A machine-learned model estimated all of the following values to approximate the stated functional; they are not calculations or measurements. Some random noise has been added.

In ML-r²SCAN, the segregation energy (best interface site versus semiconductor bulk, negative values favour pile-up) associated with an interstitial F atom at the interface of ZrSi2 (C49) on SiGe (001) (remark: an idealized interface) is about -1.2 eV.
According to ML-r²SCAN, the relaxed film-substrate work of separation for a layer of Sr (111) on a substrate of TaN-terminated ε-Fe2N-type Ta2N (-12-11) with 11.8 P atoms per square nanometre sandwiched between them (remark: not checked against measurements) equals 2.66 J/m^2.
For the binding energy E_b for neutral defects (energy released on pairing) for a nearest-neighbor Mn_Ge–Hf_Ge pair in germanium, the ML-HSE value is 1.3 eV.
[ML-HSE] The E_bind (neutral pair from neutral constituents, energy cost of separating the pair) for Ag_i-C_i in cubic Sc2O3 (Ia-3) is 3.3 eV.
For the Sn-on-Ge substitution at the boundary between Ge (001) and a film of Hf5Si3 (remark: an idealized interface), the dopant segregation energy (positive if the dopant prefers the semiconductor interior to every interface site) at the ML-r²SCAN level of theory is about -0.4 eV.
When Sb (0001)/TaN-terminated TaN (11-21) (ε-TaN type) with a sheet density of 1.1e15 Zr atoms per cm² between film and substrate (remark: not checked against measurements) is treated with ML-r²SCAN, the film-substrate work of separation (including relaxation, with the impurity remaining on the surface where it is more stable) is 2.6 J/m^2.
For a system consisting of V2C on Si (001) with a single Cu interstitial at the interface (remark: an idealized interface), the ML-r²SCAN interfacial segregation energy (energy at the preferred interface site, taking the semiconductor interior as zero) is about -1.3 eV.
Applied to the V<sub>O</sub>-Pt<sub>Mg</sub> complex in MgO, ML-HSE gives the binding energy (positive if they attract) (between neutral defects) as 3.82 eV.
For the In (101)-on-ZrO2 (001) (baddeleyite type) interface carrying O at 0.33 monolayer coverage (remark: not checked against measurements), we find the ML-r²SCAN relaxed work of separation (cost per unit area of detaching the film, with the impurity on the more favourable face) to be about 1.11 J/m^2.
